formula  space group  theory  ε1 at 633 nm
CdPbU  No. 189  ML-r²SCAN  4
B2NiPtW  No. 44  ML-r²SCAN  4
Cr3Po2Sb  No. 164  ML-r²SCAN+rVV10  6
Ca4La2MgPdTi3  No. 99  ML-r²SCAN  -9
AuPd8Sc2  No. 12  ML-r²SCAN  0
BaLa2Ru  No. 160  ML-r²SCAN  2
Li4NNi2  No. 227  ML-r²SCAN  -2
FePdPt2  No. 139  ML-r²SCAN  -10
AuCo7  No. 66  ML-r²SCAN  -11
Ge2Mg3PdZn3  No. 189  ML-r²SCAN  6
Ti10Bi3Sb3  P3m1  ML-r²SCAN  1
Ag10Al2Sr  No. 160  ML-r²SCAN  -18
GaNiRhV  No. 216  ML-r²SCAN  11
YMg2TiNi9Rh2  Cmmm  ML-r²SCAN  -7
Co2Cu4O  No. 141  ML-r²SCAN  -4
Pt3Rh2Sc4  No. 12  ML-r²SCAN  -2
Ir2Mo9RhZr6  No. 160  ML-r²SCAN  -3
Ag2AsS3  No. 71  ML-r²SCAN+rVV10  7
CoRuY2  No. 123  ML-r²SCAN  0
As2CuMg  No. 129  ML-r²SCAN  -7
DyEu7Pd8Sn16  No. 115  ML-r²SCAN  -3
Au18Ca7Pd3Ru3  No. 148  ML-r²SCAN  -6
GaOs2Pt9  No. 123  ML-r²SCAN  -10
GeHf2V  No. 11  ML-r²SCAN  4
GaLa2Ni6Sb4  No. 127  ML-r²SCAN  0
FeSe4Zr5  No. 123  ML-r²SCAN  3
BaHfPt  No. 62  ML-r²SCAN  1
PTe5Zr  No. 123  ML-r²SCAN  -3
CaLaZnZr  No. 39  ML-r²SCAN  -7
As2PtTa  No. 63  ML-r²SCAN  5
CrRh8  No. 139  ML-r²SCAN  -28
InPt9Sc2  No. 123  ML-r²SCAN  14